Predictions of a model fitted to DFT (not first-principles results):

Crystal	Symmetry	Case	Functional	Remark	Result
Ni(111) on Sr-ended SrMoO3(001) (cubic perovskite structure)	-	-	ML-r2SCAN+rVV10	this method failed a lab check	ideal work of separation 1.5 J m⁻²
Hf2Se3	Fddd	-	ML-DFT (r2SCAN)	-	formation enthalpy -1.5 eV/atom
Bi₂Mg₂₃Ca₈Ge₃₁	Pm, monoclinic	-	ML-HSEsol	-	predicted band gap 0.1 eV
SrRh₃Si₇	R3̄c, rhombohedral	-	ML-DFT (r2SCAN)	-	predicted band gap 0.0 eV
amorphous As36Sb27Se37	-	-	ML-r2SCAN+rVV10	a learned potential made the glass	Young's modulus 22 GPa
NiAs₂O₆	P3̄1m, trigonal	evaluated at temperature T = 300 K	ML-r2SCAN+U	-	κ_L (isotopically pure) 23 W m-1 K-1
N₃Mo/amorphous SiO₂ interface	-	-	ML-DFT (r2SCAN)	a learned potential made the glass; this method failed a lab check	eWF 4.0 eV
Ca₂PdV₂O₈	R32, rhombohedral	-	ML-r2SCAN, without spin-orbit coupling, averaged at 300 K, over all directions	-	average hole effective mass 8 m_0
Ta3Nb4Cr6Co2Te9	P-6	-	ML-DFT (r2SCAN)	-	bulk elastic modulus 57 GPa
Ba₆Mn₅O₁₅	R32, rhombohedral	evaluated at temperature T = 300 K	ML-r2SCAN+U	-	κ_L (isotopically pure) 2.3 W m-1 K-1
BaSrP2O5	Pmma	-	ML-r2SCAN+U and PBEsol+U	-	total (electronic + ionic) dielectric constant 10
NiYF5	C2/c	Y on Ni's site	ML-r2SCAN with HSE06 band edges	further charges may be stable	charge-state transition level (0/+) referenced to the VBM 4.9 eV
aluminum antimonate	Pnc2, orthorhombic	temperature: 300	ML-DFT (r2SCAN)	-	Tr(κ_L)/3 of the isotopically pure material at 300 K (BTE, r2SCAN functional) 23 W m-1 K-1
C2/m Ta2Te3(20-1) on P-4m2 HgCdTe2(001) [zincblende (100)]	-	-	ML-r2SCAN+rVV10 with HSE06 band edges	this method failed a lab check	n-type SBH 0.2 eV
Sm₄Ti₃O₁₂	R3̄, rhombohedral	-	ML-DFT (r2SCAN)	-	r2SCAN electronic dielectric constant 5.4
(001)-oriented C₁₆H₁₂CdCl₂Br₄O₂ surface	C2/c, monoclinic	from the bulk band edges	ML-r2SCAN+rVV10	-	ionisation energy 6.0 eV
CsRbCrO4	C2/m	-	ML-r2SCAN+U	-	formation enthalpy -2.1 eV/atom
Sr₃CaSiSnPo₄	Cmmm, orthorhombic	-	ML-hybrid DFT (HSE06)	-	electronic contribution to the dielectric constant 10
C₂₉H₄₆O₁₃Si₁₂ glass (2.309 g/cc)	-	-	ML-r2SCAN+rVV10	a learned potential made the glass	Young's modulus 133 GPa
Ge₂TeO	P6₃mc, hexagonal	-	ML-r2SCAN+rVV10	-	predicted band gap 0.3 eV
R-3m RbYS2(0001) on R3m Sb2TeSe2(0001)	-	-	ML-r2SCAN+rVV10	this method failed a lab check	ideal work of separation 0.2 J m⁻²
(210)-oriented AuCdIn surface	F4̄3m, cubic	-	ML-DFT (r2SCAN)	-	surface energy σ 0.8 J m⁻²
P₂Te₃	R3̄m, rhombohedral	point defect P(Te)	ML-hybrid DFT (HSE06)	further charges may be stable	charge-state transition level (−/0) referenced to the VBM 0.0 eV
Ti₂C (111)/ferroelectric orthorhombic HfO₂ (100)	-	-	ML-r2SCAN+rVV10	this method failed a lab check	ideal work of separation 3.4 J m⁻²